Calculated results with some random noise added

{"formula": "HfO2", "sg": "P21/c", "case": "K_i migration, monoclinic, 1+ charge state", "xc": "approximate r²SCAN", "migration barrier Em in the [0 1 0] direction [eV]": 2.31}